Q: What does ML-DFT-r2SCAN give for a (113)-oriented Fe6CuAg4B3Ir9 surface (P-4m2)?
A: The surface energy σ is 2.0 J m-2.

Task: estimate the ML-DFT-r2SCAN result for a (100)-oriented Ba2CaMg surface (P4mm).
Answer: surface energy σ 0.4 J m-2

Q: What does ML-DFT-r2SCAN give for a (100)-oriented As2Cu(SeO3)4 surface (P21/c)?
A: The surface energy σ is 0.2 J m-2.

Q: What does ML-DFT-r2SCAN give for the (103) surface of LiCdZnInTe4 (I-4)?
A: The surface energy σ is 0.4 J m-2.

Q: What does ML-RPBE give for a (210)-oriented Ba2Mg6Sn13 surface (Pm-3m)?
A: The surface energy σ is 0.3 J m-2.

Q: What does ML-DFT-r2SCAN give for the (01-12) surface of Ga2AsP (P3m1)?
A: The surface energy σ is 0.7 J m-2.

Task: estimate the ML-r2SCAN+D4 result for the (001) surface of Sc6Sn5 (Ibam).
Answer: surface energy σ 1.2 J m-2

Q: What does ML-r2SCAN+rVV10 give for the (10-11) surface of TaTi5Al8CuAu2 (P-3m1)?
A: The surface energy σ is 2.0 J m-2.

Q: What does ML-r2SCAN+rVV10 give for a (010)-oriented K4Cd(P2S6)2 surface (C2/c)?
A: The surface energy σ is 0.3 J m-2.

Q: What does ML-DFT-r2SCAN give for a (112)-oriented Sr4Ag3Si20 surface (P4/mmm)?
A: The surface energy σ is 0.9 J m-2.

Task: estimate the ML-DFT-r2SCAN result for the (10-11) surface of Ga3SiB4 (P-6m2).
Answer: surface energy σ 0.9 J m-2

Q: What does ML-DFT-r2SCAN give for a (102)-oriented Pt2GeBi3 surface (Pm)?
A: The surface energy σ is 0.7 J m-2.

Q: What does ML-r2SCAN+rVV10 give for a (11-2)-oriented Sc4Te5S surface (C2/m)?
A: The surface energy σ is 0.4 J m-2.

Task: estimate the ML-DFT-r2SCAN result for a (112)-oriented Ba3GeZrO7 surface (I4mm).
Answer: surface energy σ 1.0 J m-2

Task: estimate the ML-DFT-r2SCAN result for a (011)-oriented La3Pd5C surface (Imma).
Answer: surface energy σ 1.1 J m-2

Task: estimate the ML-DFT-r2SCAN result for the (20-1) surface of Cs2NaInO3 (C2/m).
Answer: surface energy σ 0.3 J m-2

Task: estimate the ML-r2SCAN+rVV10 result for a (010)-oriented CuInHfSe2S surface (Cmcm).
Answer: surface energy σ 0.3 J m-2

Task: estimate the ML-r2SCAN+rVV10 result for the (100) surface of NbRe5 (Cmmm).
Answer: surface energy σ 3.4 J m-2

Task: estimate the ML-DFT-r2SCAN result for a (001)-oriented LuAu2ScSe4 surface (P21/c).
Answer: surface energy σ 0.3 J m-2

Task: estimate the ML-DFT-r2SCAN result for a (31-1)-oriented Nb3N2 surface (C2/m).
Answer: surface energy σ 1.9 J m-2

Task: estimate the ML-DFT-PBEsol result for the (21-31) surface of Ti6LaO2 (P-31m).
Answer: surface energy σ 1.7 J m-2

Q: What does ML-DFT-r2SCAN give for a (30-32)-oriented ZrNiAl surface (P-62m)?
A: The surface energy σ is 2.1 J m-2.

Q: What does ML-r2SCAN+rVV10 give for a (100)-oriented Sc3TlS surface (Pm-3m)?
A: The surface energy σ is 1.2 J m-2.

Q: What does ML-DFT-r2SCAN give for a (331)-oriented PtAu7 surface (Fm-3m)?
A: The surface energy σ is 1.2 J m-2.